| Compound | Theory | Interface energy [J/m²] |
|---|---|---|
| interface between HfNi$_2$Si$_2$ and Ge(110) | ML-r²SCAN | 1.21 |